These calculated values have been blurred a little, so none is exact

approximate HSE06 run on wurtzite GaN (space group P63mc), O on N's site next to S on N's site finished: binding energy of the complex (positive if bound) for neutral defects = -0.11 eV
approximate HSE06 run on hexagonal La2O3 (space group P-3m1), F on O's site next to Sr on La's site finished: binding energy of the complex (positive if bound) for F_O (q = +1) + Sr_La (q = 0) -> (F_O-Sr_La) (q = +1) = 0.41 eV
approximate HSE06 run on beta-Ga2O3 (space group C2/m), Hf on Ga's site next to interstitial O finished: binding energy of the complex (positive if bound) for Fermi energy at the conduction band edge = 2.27 eV
approximate HSE06 run on HfO2 (space group Pca21), Y on Hf's site next to a vacancy of O finished: binding energy of the complex (positive if bound) for Y_Hf (q = 0) + V_O (q = +2) -> (Y_Hf-V_O) (q = +2) = 0.6 eV
approximate HSE06 run on zinc-blende GaAs (space group F-43m), B on Ga's site next to Ga on As's site (remark: B_Ga–Ga_As can rearrange into a lower defect) finished: binding energy of the complex (positive if bound) for B_Ga (q = 0) + Ga_As (q = -1) -> (B_Ga-Ga_As) (q = -1) = -0.02 eV
approximate HSE06 run on C (space group Fd-3m), Al on C's site next to N on C's site finished: binding energy of the complex (positive if bound) for neutral defects = 5.4 eV
approximate HSE06 run on monoclinic zirconium(IV) oxide, defect pair of Cl incorporated on the O sublattice and a vacancy on the Zr sublattice (remark: Cl_O–v_Zr(0) can rearrange into a lower defect; the host may rearrange around Cl_O–v_Zr(0); Cl_O–v_Zr can rearrange into a lower defect; the host may rearrange around v_Zr(0); v_Zr can rearrange into a lower defect) finished: binding energy of the complex (positive if bound) for neutral defects = 5.7 eV
approximate HSE06 run on 4H-carborundum, defect pair of Ti incorporated on the Si sublattice and a vacancy on the Si sublattice (remark: Ti_Si–v_Si(0) can rearrange into a lower defect; Ti_Si–v_Si can rearrange into a lower defect; v_Si can rearrange into a lower defect) finished: binding energy of the complex (positive if bound) for Ti_Si (q = 0) + V_Si (q = 0) -> (Ti_Si-V_Si) (q = 0) = -0.33 eV
approximate HSE06 run on θ-aluminum(III) oxide (space group C2/m), defect pair of F incorporated on the O sublattice and a vacancy on the O sublattice finished: binding energy of the complex (positive if bound) for neutral defects = 1.13 eV
approximate HSE06 run on ordered Hf0.5Zr0.5O2 (space group Pc), defect pair of C incorporated on the O sublattice and Ta incorporated on the Hf sublattice, an ordered alloy finished: binding energy of the complex (positive if bound) for C_O (q = -2) + Ta_Hf (q = -1) -> (C_O-Ta_Hf) (q = -3) = 0.17 eV
approximate HSE06 run on diamond cubic Si (space group Fd-3m), N on Si's site next to interstitial O finished: binding energy of the complex (positive if bound) for N_Si (q = +1) + O_i (q = 0) -> (N_Si-O_i) (q = +1) = 1.07 eV
approximate HSE06 run on argutite (germanium(IV) oxide), defect pair of F incorporated on the O sublattice and F incorporated on the O sublattice finished: binding energy of the complex (positive if bound) for Fermi energy at the valence band edge = -0.45 eV
approximate HSE06 run on zincblende Si0.5Ge0.5, defect pair of P incorporated on the Ge sublattice and P incorporated on the Si sublattice, an ordered alloy (remark: P_Ge–P_Si can rearrange into a lower defect; P_Si(+1) can rearrange into a lower defect) finished: binding energy of the complex (positive if bound) for P_Ge (q = +1) + P_Si (q = +1) + 2 e⁻ -> (P_Ge-P_Si) (q = 0) = 0.64 eV
approximate HSE06 run on ZnO (zinc monoxide), defect pair of In incorporated on the Zn sublattice and Mg incorporated on the Zn sublattice finished: binding energy of the complex (positive if bound) for In_Zn (q = +1) + Mg_Zn (q = 0) -> (In_Zn-Mg_Zn) (q = +1) = 0.05 eV
approximate HSE06 run on α-quartz silicon(IV) oxide (space group P3_221), defect pair of Ga incorporated on the Si sublattice and Ge incorporated on the Si sublattice finished: binding energy of the complex (positive if bound) for Ga_Si (q = 0) + Ge_Si (q = 0) -> (Ga_Si-Ge_Si) (q = 0) = 0.09 eV
approximate HSE06 run on AlN (aluminium nitride), defect pair of C incorporated on the N sublattice and a vacancy on the N sublattice finished: binding energy of the complex (positive if bound) for C_N (q = 0) + V_N (q = +3) -> (C_N-V_N) (q = +3) = 0.5 eV